Surrogate-model predictions

At the ML-HSE06 level, a defect pair of substitutional carbon on the zirconium site and substitutional germanium on the zirconium site in ordered Hf<sub>0.5</sub>Zr<sub>0.5</sub>O<sub>2</sub> (Pc, monoclinic) (ordered alloy structure) shows a binding energy E<sub>b</sub> for E<sub>F</sub> at the CBM (> 0 is attractive) of -0.13 eV.

At the ML-estimated r2SCAN level, interstitial molybdenum diffusion in zincblende zinc telluride (q=+4) shows a migration barrier of 1.43 eV.

According to estimated HSE06, a defect pair of substitutional lanthanum on the aluminum site and the copper interstitial in alpha-aluminium oxide has a binding energy E<sub>b</sub> for (La<sub>Al</sub>–Cu<sub>i</sub>)<sup>+</sup> from La<sub>Al</sub><sup>0</sup> + Cu<sub>i</sub><sup>+</sup> (> 0 is attractive) of 0.31 eV.

At the ML-estimated HSE06 level, a defect pair of substitutional molybdenum on the zirconium site and an oxygen interstitial in m-zirconium oxide shows a binding energy E<sub>b</sub> for (Mo<sub>Zr</sub>–O<sub>i</sub>)<sup>2+</sup> from Mo<sub>Zr</sub><sup>2+</sup> + O<sub>i</sub><sup>0</sup> (> 0 is attractive) of -0.14 eV.

At the estimated HSE06 level, a defect pair of substitutional magnesium on the gallium site and the fluorine interstitial in beta-gallia shows a binding energy E<sub>b</sub> for (Mg<sub>Ga</sub>–F<sub>i</sub>)<sup>2-</sup> from Mg<sub>Ga</sub><sup>-</sup> + F<sub>i</sub><sup>-</sup> (> 0 is attractive) of -0.02 eV.

At the surrogate r2SCAN level, Ga migration by the vacancy mechanism in NiSi (Pnma) (orthorhombic, on Ni's site, paired with a vacancy of Ni) shows a migration barrier of 2.38 eV.

According to ML-predicted HSE06, a defect pair of substitutional gallium on the zinc site and a zinc interstitial in wurtzite zinc(II) oxide has a binding energy E<sub>b</sub> for neutral defects (> 0 is attractive) of -0.55 eV.

According to estimated r2SCAN, interstitial arsenic diffusion in 3C-silicon carbide (q=+3) has a migration barrier of 3.56 eV.

At the ML-HSE06 level, a defect pair of substitutional manganese on the hafnium site and substitutional manganese on the hafnium site in monoclinic hafnium dioxide (P2<sub>1</sub>/c, monoclinic) (remark: shallow levels aren't counted) shows a (2+/+) double donor level above the valence band of 0.75 eV.

According to estimated HSE06, Ga on As's site next to Y on Ga's site in zinc-blende GaAs (F-43m) has a binding energy E<sub>b</sub> for E<sub>F</sub> at midgap (> 0 is attractive) of 0.15 eV.

At the ML-HSE06 level, a defect pair of substitutional phosphorus on the oxygen site and substitutional antimony on the lanthanum site in rhombohedral perovskite lanthanum aluminum oxide shows a binding energy E<sub>b</sub> for (P<sub>O</sub>–Sb<sub>La</sub>)<sup>3-</sup> from P<sub>O</sub><sup>-</sup> + Sb<sub>La</sub><sup>2-</sup> (> 0 is attractive) of 0.62 eV.

At the ML-HSE06 level, a defect pair of substitutional iron on the indium site and an oxygen interstitial in IGZO (P2/m, monoclinic) (ordered alloy structure) (remark: shallow levels aren't counted) shows a (0/-) acceptor level above the valence band of 2.47 eV.

At the ML-estimated HSE06 level, a defect pair of substitutional selenium on the nitrogen site and substitutional titanium on the silicon site in beta-silicon nitride (remark: shallow levels aren't counted) shows a (+/0) donor level above the valence band of 2.61 eV.

According to ML-predicted HSE06, a defect pair of a substitutional nickel dopant and the iron interstitial in carbon (Fd-3m, cubic) (remark: shallow levels aren't counted) has a (+/0) donor level above the valence band of 1.66 eV.

According to surrogate HSE06, a defect pair of substitutional phosphorus on the silicon site and substitutional yttrium on the silicon site in quartz (silicon dioxide) (P3<sub>2</sub>21, trigonal) has a binding energy E<sub>b</sub> for neutral defects (> 0 is attractive) of 6.09 eV.

At the surrogate HSE06 level, a defect pair of a substitutional nitrogen dopant and the vanadium interstitial in c-silicon shows a binding energy E<sub>b</sub> for (N<sub>Si</sub>–vanadium<sub>i</sub>)<sup>+</sup> from N<sub>Si</sub><sup>0</sup> + vanadium<sub>i</sub><sup>+</sup> (> 0 is attractive) of 1.89 eV.

At the ML-predicted HSE06 level, a defect pair of substitutional carbon on the oxygen site and substitutional zinc on the tin site in rutile stannic oxide shows a binding energy E<sub>b</sub> for (C<sub>O</sub>–Zn<sub>Sn</sub>)<sup>0</sup> from C<sub>O</sub><sup>2+</sup> + Zn<sub>Sn</sub><sup>2-</sup> (> 0 is attractive) of 2.81 eV.

At the ML-HSE06 level, a defect pair of substitutional beryllium on the aluminum site and substitutional scandium on the aluminum site in wurtzite aluminum nitride shows a binding energy E<sub>b</sub> for E<sub>F</sub> at midgap (> 0 is attractive) of 0.1 eV.

At the ML-predicted HSE06 level, N on S's site next to a vacancy of Mo in 2H-MoS2 (P63/mmc) shows a binding energy E<sub>b</sub> for neutral defects (> 0 is attractive) of 0.45 eV.

At the ML-HSE06 level, Na on La's site next to a vacancy of O in hexagonal La2O3 (P-3m1) shows a binding energy E<sub>b</sub> for (Na<sub>La</sub>–V<sub>O</sub>)<sup>2+</sup> from Na<sub>La</sub><sup>0</sup> + V<sub>O</sub><sup>2+</sup> (> 0 is attractive) of 0.72 eV.

According to estimated HSE06, vacancy-assisted diffusion of substitutional bromine on oxygen sites in garnet Y<sub>3</sub>Al<sub>5</sub>O<sub>12</sub> (q=+3) has a migration barrier of 1.94 eV.

At the surrogate r2SCAN level, vacancy-assisted diffusion of substitutional arsenic on silicon sites in fluorite-type cobalt disilicide shows a migration barrier of 1.79 eV.

At the ML-HSE06 level, a defect pair of substitutional beryllium on the titanium site and antisite strontium on the oxygen sublattice in tetragonal strontium titanium oxide (I4/mcm, tetragonal) shows a binding energy E<sub>b</sub> for (Be<sub>Ti</sub>–Sr<sub>O</sub>)<sup>5+</sup> from Be<sub>Ti</sub><sup>0</sup> + Sr<sub>O</sub><sup>5+</sup> (> 0 is attractive) of 2.55 eV.